Estimated by a model fitted to DFT

lithium(110)/titanium dioxide (100) [P42/mnm] stack by ML-r²SCAN+rVV10 (remark: this method failed a lab check: work of separation) => work of separation 2.07 J/m²
dinickel silicide (101)/RbLaSe2(0001) stack by ML-r²SCAN+rVV10 (remark: this method failed a lab check: work of separation) => work of separation 0.42 J/m²
P6/mmm YSi2(10-10) on I4/mmm Sr3Ti2O7(001) by ML-r²SCAN+rVV10 (remark: this method failed a lab check: work of separation) => work of separation 1.41 J/m²
TbMg(110)/Ba2NF(0001) stack by ML-r²SCAN+rVV10 (remark: this method failed a lab check: work of separation) => work of separation 1.15 J/m²
cerium(001)/PtCoO2(01−12) by ML-r²SCAN+rVV10 (remark: this method has passed no lab check, and failed one on pairs that react) => work of separation 3.92 J/m²
molybdenum diselenide (0001)/lead selenide (110) stack by ML-r²SCAN+rVV10 => work of separation 0.37 J/m²
tellurium dioxide (110)/lutetium tantalate (010) stack by ML-r²SCAN+rVV10 => work of separation 0.68 J/m²
YbIn(111)/dititanium oxide (01-11) stack by ML-r²SCAN+rVV10 => work of separation 2.22 J/m²
P63/mmc Hf(10-10) on P6/mmm TiB2(0001) by ML-r²SCAN+rVV10 => work of separation 7.93 J/m²
Hf5Si3(0001)/iridium(111) stack by ML-r²SCAN+rVV10 => work of separation 5.19 J/m²
Cu3Al(100)/Ni3Ge(110) stack by ML-r²SCAN+rVV10 => work of separation 3.84 J/m²
Nb3Te(110)/zinc tin antimonide (110) stack by ML-r²SCAN+rVV10 (remark: this method failed a lab check: work of separation) => work of separation 3.14 J/m²
P63/mmc V2AlC(0001) on R-3m KSmS2(0001) by ML-r²SCAN+rVV10 (remark: this method failed a lab check: work of separation) => work of separation 0.44 J/m²
niobium(110)/copper scandium oxide (10-10) stack by ML-r²SCAN+rVV10 (remark: this method failed a lab check: work of separation) => work of separation 2.42 J/m²
silver(100)/Fe3Al2Si3(001) stack by ML-r²SCAN+rVV10 (remark: this method failed a lab check: work of separation) => work of separation 2.27 J/m²
hexagonal cobalt(0001)/FeCo(110) stack by ML-r²SCAN+rVV10 => work of separation 4.89 J/m²